Estimates, from a fitted model

For each compound: ML-estimated Young's modulus [GPa]; ML-estimated thermal conductivity κ [W/(m K)]
Mn-Al-K compound MnAlK2 (#225) = 14.3 6.5
Lu-V-Mo compound LuVMo3 = 174 29.4
Nb3Ti7S7O3 = 205 3.96
strontium manganese gold oxide Sr2MnAu2O6 = 112 2.09
O0.05F0.95 = 9.5 1.70
Na2Ge2O5 (sodium digermanate) = 77 3.76
Ir0.4Ga0.6 (Fm-3m) = 157 14.3
Cr0.95P0.05N0.97 = 432 11.6
SmAl3La4O12 = 230 3.37
Ti0.8W0.2C (Fm-3m) = 500 29.4
Ti0.92In0.08 = 126 6.7
Ca-Co-Sn compound CaCo2Sn2 = 103 23.5
Ag-Ga compound Ag3Ga = 73 97
Ti-Zr-In compound Ti0.53Zr0.47In2 = 122 22.8
Tb-Tm-Ag-Sn compound TbTm2Ag3Sn3 = 106 4.49
niobium thallium boride Nb2TlB = 196 28.9